# Neural-network predictions

| compound | symmetry | system | functional | remark | result |
|---|---|---|---|---|---|
| orthorhombic Mg5FeSi2Ni2O14 | Amm2, no. 38 | - | ML-r²SCAN+U | - | clamped-ion dielectric permittivity ε(∞) 4.44 |
| GeRuSiO6 | P21 | Ge migration by the vacancy mechanism, charge: 2, path: the easiest | ML-HSE06 on a learned potential's paths | - | migration energy 2.27 eV |
| rhombohedral TlAg2IrF6 | R-3, no. 148 | - | ML-r²SCAN | - | valence-band hole effective mass 7.8 m_0 |
| monoclinic AlFeNiAgPd8 | P2, no. 3 | - | ML-r²SCAN | - | intrinsic resistivity at 300 K 11.1 μΩ cm |
| FeCo2Pt2 | Pmma | - | ML-r²SCAN | - | predicted E_gap 0.00 eV |
| Ba10Mg2Ga2OsTa2Sn3O30 | Immm | - | ML-r²SCAN+U | - | static dielectric constant 29.0 |
| amorphous Hf34Ge24Sr22Al20 oxide | - | - | ML-r²SCAN+rVV10 | a learned potential made the glass | Young's modulus 95 GPa |
| monoclinic RbKCd3O4 | Cm, no. 8 | - | ML-r²SCAN | - | valence-band hole effective mass 2.66 m_0 |
| interface between crystalline Zr3WC4 and amorphous HfSiO4, interfacial oxygen 2 nm⁻² | - | - | ML-r²SCAN | a learned potential made the glass | unrelaxed Wad 2.16 J/m2 |
| rhombohedral MgGeC2 | R3m, no. 160 | at 300 K | ML-r²SCAN | - | lattice thermal conductivity κl in the absence of isotopic disorder 36 W/m·K |
| orthorhombic Mn2CoSn | Imm2, no. 44 | (103) slab | ML-r²SCAN | - | surface energy σ 1.15 J/m2 |
| Ti2AlC on AlN(10-10) | - | - | ML-r²SCAN with HSE06 band edges | this method failed a lab check | ΦBn 2.46 eV |
| SnMoO2S2 | P3m1 | Sn vacancy | ML-r²SCAN with HSE06 band edges | further charges may be stable | (+1/0) donor level above the valence band 0.27 eV |
| NbAu2/Si(001), with In segregation | - | - | ML-r²SCAN | - | interface energy per unit area 0.97 J/m2 |
| interface between crystalline OsC and amorphous ZrO2 | - | - | ML-r²SCAN | a learned potential made the glass | unrelaxed Wad 1.83 J/m2 |
| cubic Y3PdRuPtO5 | Pm-3, no. 200 | - | ML-r²SCAN | - | bulk elastic modulus 162 GPa |
| ZrTe(11-20)/Sb2S3(100) | - | - | ML-r²SCAN+rVV10 with HSE06 band edges | this method failed a lab check | ΦBn 0.49 eV |
| amorphous tantalum magnesium oxide (Mg/(Ta+Mg) = 0.09) | - | - | ML-r²SCAN+rVV10 | a learned potential made the glass | formation energy E_f -3.03 eV per atom |
| Ru2B3 on CdSe(000-1) | - | - | ML-r²SCAN | - | interface energy per unit area 1.27 J/m2 |
| Si0.21875Ge0.71875Sn0.0625/Si0.84375Ge0.15625, (001) orientation, at the in-plane lattice constant of Ge | - | - | ML-HSE06+SOC | this method failed a lab check | valence band step from Si0.84375Ge0.15625 to Si0.21875Ge0.71875Sn0.0625 0.36 eV |
| orthorhombic Ca2Ge | - | Li_Ca center | ML-r²SCAN with HSE06 band edges | further charges may be stable | (+1/0) donor level above the valence band 0.01 eV |
| orthorhombic Nb7C2 | Pmn2_1, no. 31 | - | ML-r²SCAN | - | intrinsic resistivity at 300 K 110 μΩ cm |
| tetragonal La2Rh4As3B | P-4m2, no. 115 | - | ML-r²SCAN | - | shear modulus G 57 GPa |
| film of Na2S(111) on BaZnOS(011), fit 2 | - | - | ML-r²SCAN+rVV10 with HSE06 band edges | - | valence band step from BaZnOS to Na2S -0.53 eV |